Approximate values: calculated results with some random noise added.

Next is a Σ5(310) grain boundary in Mo with O in hole 1, where approximate r2SCAN puts the ΔE_seg per defect at about -1.70 eV.
For the (C_O–Liᵢ) defect complex in monoclinic HfO₂ (remark: the host may rearrange around C_O–Li_i(+7); C_O–Li_i(+7) may not be converged; C_O–Li_i(+5) may not be converged), the charge-state transition level (+5/+7) referenced to the VBM expected from approximate PBE0 is about 2.77 eV.
With approximate r2SCAN, the E_seg (relative to bulk AlN) for Al- or Ga-site Sn at the AlN-on-GaN(0001) interface (sheet concentration of 2.85×10¹⁴ atoms/cm²) is -0.24 eV.
Applied to Sn-vacancy-assisted migration of Sn-site Ge in rutile SnO₂ (P4₂/mnm, no. 136, q = -4) (remark: r2SCAN's barrier changed by -0.31 eV from the smaller supercell to the larger, so it may not be converged in the cell's size), approximate r2SCAN gives the 3D migration barrier as 2.7 eV.
The predicted partitioning energy (bulk In₀.₅Ga₀.₅As minus bulk InP) for Ga- or In-site Mg at the In₀.₅Ga₀.₅As-on-InP(001) interface (sheet concentration of 1.43×10¹⁴ atoms/cm²), using approximate HSE06, is about -0.34 eV.
For ZrNI on MoSi2N4 (remark: this method failed a lab check: barrier for holes), the approximate r2SCAN+rVV10 with HSE06 band edges valence-band edge of MoSi₂N₄ above that of ZrNI is -1.01 eV.
Note on In for Ge in the film (site 1, with 1 Ti and 4 Ge as neighbours) at a contact of amorphous Ti0.33(Si,Ge)0.67 on Si0.5Ge0.5, sample 2: ΔE_seg (bulk reference) with approximate r2SCAN (VASP, relaxed) is -0.96 eV.
The conduction-band edge of WSSe above that of MoTeS obtained with approximate r2SCAN+rVV10 with HSE06 band edges for the WSSe/MoTeS vdW heterojunction is 1.85 eV.
For the interface separation energy for a film of trigonal SrMg₂Sb₂(101̄1) on monoclinic ZrSe₃(001), the approximate r2SCAN+rVV10 value is about 0.77 J m-2.
Result for NbRh on top of diamond(100) (remark: this method failed its lab check), approximate r2SCAN with HSE06 band edges level, E_F − E_v at the interface: about 1.6 eV.
Turning to Sᵢ migration in zinc blende AlAs (F4̄3m, no. 216, q = 0), the approximate HSE06 3D migration barrier amounts to 0.92 eV.
When C on O's site next to Sn on Ga's site in β-Ga2O3 (C2/m) (remark: C_O–Sn_Ga(+5) may not be converged) is treated with approximate HSE06, the metastable charge-state transition level (+4/+5) under the CBM is about 1.54 eV.
Q: What is the approximate r2SCAN ΔE_seg per defect for Ru (101̄4) GB with C_i (site 1) + O_i (site 2) + C_i (site 3)? A: about -1.39 eV.
The relative energy when substituting for Si in the 5th Si atomic layer (main interface site = 0) obtained with approximate r2SCAN for Zn in place of Ge or Si at the interface of Si0.75Ge0.25 on Si(110) (1.19×10¹⁴ per cm²) (remark: the alloy is an ordered stand-in) is about 0.22 eV.
For a system consisting of K0.5Na0.5Ta0.25Nb0.75O3/NaTaO3 on KNbO3(001) (remark: this method failed a lab check: barrier for electrons), the approximate dielectric-dependent hybrid + spin-orbit coupling conduction-band edge of NaTaO₃ above that of K₀.₅Na₀.₅Ta₀.₂₅Nb₀.₇₅O₃ is 0.7 eV.
